Estimates, from a fitted model

Columns: ML-estimated E_g [eV]; ML-estimated Debye temperature θ_D [kelvin]; ML-estimated melting temperature T_m [kelvin]; ML-estimated formation enthalpy per atom [eV/atom]; ML-estimated thermal conductivity [W/(m K)]
Zr0.1Ti0.9S3 1.07, 330, 1295, -1.3, 3.14
LiMnC3N3 (Fm-3m) 3.06, 341, 768, -0.10, 3.93
Na2MnSi3Se8 2.42, 193, 901, -0.8, 1.11
Sr1.34La0.001Si0.659O3 6.16, 458, 2137, -3.3, 2.08
Mn0.7Pb0.3Se 1.39, 188, 1327, -0.69, 1.17
CdGePbS4 2.24, 212, 1093, -0.57, 0.82
KYO2 6.05, 463, 2234, -3.1, 6.6
Ba2SrMoO6 2.84, 323, 2194, -2.9, 1.55
Ru0.95W0.05S1.9 1.41, 523, 1863, -0.69, 16.5
Zn0.9Be0.1SiP2 2.14, 483, 1652, -0.42, 19.0
InS3 2.19, 220, 908, -0.52, 2.01
AlAs0.21Sb0.79 1.58, 308, 1354, -0.32, 16.9
NaLa2Ag3Se5 1.69, 205, 1314, -1.3, 0.65
RbNd9(Cd2Se9)2 1.92, 197, 1603, -1.7, 1.15
BiI0.1Cl0.9 0.60, 119, 612, -0.62, 0.62
CsK2GdS3 3.39, 197, 1281, -1.7, 0.94